At the ML-r²SCAN+rVV10 level, a neutral V_Ga center in GaAs (F-43m) (μ_Ga at the Ga-rich limit) shows an E_form of 3.65 eV.
According to ML-r2SCAN, a neutral V_C center in Mo5Hf2C5 (P-1) (μ_C at the C-rich limit) has an E_form of 0.82 eV.
According to ML-r2SCAN, a neutral Ge vacancy in SrGe(TeO4)2 (C2/m) (Ge-rich) has an E_form of 8.84 eV.
According to ML-r2SCAN, a neutral S vacancy in Rb3Sn2AuS4 (R-3m) (S-rich) has an E_form of 2.46 eV.
According to ML-r2SCAN, a neutral V_N center in Hf3B4N (R-3m) (μ_N at the N-rich limit) has an E_form of 3.58 eV.
According to ML-r2SCAN, a neutral V_Sn center in Sn7Ag3 (Im-3m) (μ_Sn at the Sn-rich limit) has an E_form of 0.15 eV.
According to ML-r²SCAN+rVV10, a neutral V_Cd center in Cd7CaTe8 (F-43m) (μ_Cd at the Cd-rich limit) has an E_form of 2.93 eV.
At the ML-r2SCAN level, a neutral V_S center in AuCdKS2 (P2/c) (μ_S at the S-rich limit) shows an E_form of 2.21 eV.
At the ML-r2SCAN level, a neutral V_Co center in Co4Zn2Ta3Zr3Y8 (Pm) (μ_Co at the Co-rich limit) shows an E_form of 1.05 eV.
According to ML-r²SCAN+rVV10, a neutral Cs vacancy in Cs2CuAl4Si2 (I4/mmm) (Cs-rich) has an E_form of 1.55 eV.
At the ML-r²SCAN+D4 level, a neutral V_S center in NpCrAgS4 (Imma) (μ_S at the S-rich limit) shows an E_form of 2.72 eV.
At the ML-r2SCAN level, a neutral Ga vacancy in Y3Ga6Si5 (Immm) (Ga-rich) shows an E_form of -0.06 eV.